Machine-learning estimates, not calculations

Compound	Theory	Work of separation [J/m²]
tetragonal Pa(110) on a cubic Al(111) substrate	ML-predicted r2SCAN+rVV10	2.69
monoclinic Pt$_3$Si(110) on a cubic Fe(110) substrate	ML-predicted r2SCAN+rVV10	4.41